{"formula": "Y6As3TeS2", "sg": "C2/m, no. 12", "xc": "ML-r2SCAN", "formation energy [eV/atom]": -1.96}
{"formula": "Ca3CdTa2O9 (calcium cadmium tantalum oxide)", "sg": "P-3m1, no. 164", "case": "F_O defect, in the growth that favours it most", "xc": "ML-r²SCAN with HSE06 band edges", "remark": "further charges may be stable", "formation energy with Fermi level in mid gap [eV]": -0.05}
{"formula": "Rb4Al2S5 (rubidium aluminum sulfide)", "sg": "Pna2_1, no. 33", "xc": "ML-r²SCAN+rVV10", "hole mass [m_e]": 10.1}
{"formula": "Ag2GaBS4", "sg": "I-4", "case": "neutral B vacancy, B-rich", "xc": "ML-r2SCAN", "formation energy [eV]": 3.46}
{"formula": "Ba3La5 intermetallic", "sg": "Cmmm, no. 65", "xc": "ML-r2SCAN", "formation energy [eV/atom]": 0.08}
{"formula": "Ba0.5Ca0.5Hf0.25Sn0.75O3/SrHf0.25Ge0.75O3 interface on NdScO3(001)", "xc": "an ML model of a dielectric-dependent hybrid + spin-orbit coupling", "remark": "this method failed a lab check", "hole barrier from the first layer into the second [eV]": -0.74}
{"formula": "non-crystalline Ga0.34Hf0.33La0.33O1.66", "xc": "ML-r2SCAN", "remark": "a learned potential made the glass", "static dielectric constant": 18.5}
{"formula": "ScSeBr", "sg": "Pmmn", "xc": "ML-r2SCAN", "shear modulus [GPa]": 15.8}